{"compound": "orthorhombic Mg2Mn3O8 (1 1 0) surface", "space_group": "Pmn2_1, #31", "method": "ML-DFT-r2SCAN", "predicted band gap energy at the crystal face [eV]": 1.17}
{"compound": "rhombohedral ordered Hg0.2Cd0.8Te (11-20) surface", "space_group": "R3m, #160", "method": "ML-r2SCAN+rVV10", "predicted band gap energy at the crystal face [eV]": 0.60}
{"compound": "LaCuTe2O8", "space_group": "P-1", "system": "(031) surface", "method": "ML-DFT-r2SCAN", "predicted band gap energy at the crystal face [eV]": 0.58}
{"compound": "C2H10F10N2Pu2", "space_group": "C2/c", "system": "(110) surface", "method": "ML-r2SCAN+rVV10", "predicted band gap energy at the crystal face [eV]": 1.01}
{"compound": "tetragonal Mg2TeSe4 (1 0 0) surface", "space_group": "I4/m, #87", "method": "ML-r2SCAN+rVV10", "predicted band gap energy at the crystal face [eV]": 1.17}
{"compound": "Ba2P2O7", "space_group": "Amm2", "system": "(013) surface", "method": "ML-DFT-r2SCAN", "predicted band gap energy at the crystal face [eV]": 4.67}
{"compound": "monoclinic Sr10Ca5Ta12O45 (2 1 0) surface", "space_group": "P2_1/c, #14", "method": "ML-DFT-r2SCAN", "predicted band gap energy at the crystal face [eV]": 3.02}
{"compound": "MgCa3Se4", "space_group": "I-42m", "system": "(102) surface", "method": "ML-DFT-r2SCAN", "predicted band gap energy at the crystal face [eV]": 3.08}